Machine-learning estimates, not calculations

compound, theory, remark, result
WC-type MoP(0001) on face-centered cubic Ni(111), ML-predicted r²SCAN+rVV10, -, work of separation (WoS) 4.99 J m-2
Ir(001) on a TiSi₂(010) (C54 type) substrate, ML-predicted r²SCAN+rVV10, "this method has passed no lab check, and failed one on pairs that react", interfacial cleavage energy 5.16 J m-2
tetragonal SnO₂(100) on P-AuBr(001), ML-predicted r²SCAN+rVV10, -, work of separation (WoS) 0.23 J m-2
monoclinic Pt₆Si₅(001) on cubic AlSb(110), ML-predicted r²SCAN+rVV10, this method failed a lab check: work of separation, work of separation (WoS) 1.87 J m-2
cubic LaMg₂(100) on rock-salt InTe(100), ML-predicted r²SCAN+rVV10, -, work of separation (WoS) 2.06 J m-2
Cmce Ba2PdF6(100) on Fm-3m CaSe(100), ML-predicted r²SCAN+rVV10, -, work of separation (WoS) 1.17 J m-2
orthorhombic PdSi(101) on C40 TaGe₂(0001), ML-predicted r²SCAN+rVV10, -, work of separation (WoS) 2.52 J m-2
I4/mmm Pt2Si(100) on Pa-3 RuSe2(100), ML-predicted r²SCAN+rVV10, this method failed a lab check: work of separation, work of separation (WoS) 1.75 J m-2